Approximate values: calculated results with some random noise added.

We consider La on Hf's site next to Ti on Hf's site in HfSiO4 (I41/amd), for which the approximate HSE06 hybrid DFT pair binding energy (energy released on pairing) for n-type limit, E_F = E_c is -0.6 eV.
The approximate HSE06 with spin–orbit coupling data give the valence band discontinuity ΔE_v (positive if higher in In0.3125Al0.6875P) for the InxAl1−xP (x = 0.3125)/GaAs heterojunction, pseudomorphic on GaAs(001) as about -0.69 eV.
Turning to the S-doped a-Hf0.50Si0.50/Si contact (sample 4, dopant on Si site 3 in plane 3, with 4 Si neighbors), the approximate HSE06 with spin–orbit coupling electron Schottky barrier shift Δφ_Bn amounts to -0.5 eV.
As for the PdSn4/AlN(0001) interface (remark: this method failed its lab check), the φ_Bp with approximate r2SCAN with HSE06 band edges comes out at about 3.6 eV.
What does approximate HSE06 hybrid DFT give for the E_seg (relative to bulk In0.5Al0.5P) of an interfacial Mg impurity occupying the Al, Ga or In site in the In0.5Al0.5P-on-In0.5Ga0.5P(001) heterostructure (1.55·10¹⁴ at./cm²)? -0.21 eV.
The approximate r2SCAN meta-GGA functional places the relative energy (Si site in the 2nd atomic layer of Si0.75Ge0.25 vs. main interface site) for the Si0.75Ge0.25/Si(001) heterostructure with an interfacial Ge or Si atom replaced by Ga (1.69·10¹⁴ at./cm²) (remark: the alloy is an ordered stand-in) at about 0.0 eV.
The entry for the Si_Al–Zr_Al center in wurtzite aluminum nitride (P63mc, hexagonal) records the approximate HSE06 hybrid DFT (0/+1) donor level above the valence band as about 4.82 eV.
Using approximate PBE0, we find that the (−2/−1) double acceptor level above the valence band for the Li_Mg–N_O center in B1 magnesium oxide is 3.38 eV.
In the approximate r2SCAN meta-GGA description of migration of the Zn_Ir–V_Ir pair in fcc iridium, the monovacancy formation energy is about 1.57 eV.
